Estimates, from a fitted model

# ML-estimated formation enthalpy [eV per atom]
Eu$_{5}$Ga$_{3}$, -0.50
Cs$_{2}$NaLuI$_{6}$, -1.70
SnICl, -0.81
LuSbO$_{4}$ (I4$_{1}$/amd, no. 141), -2.64
I4/mcm Y2Co, -0.16
CsH$_{2}$F$_{3}$, -2.17
CaRbBr$_{3}$, -2.29
GeCd$_{2}$, 0.01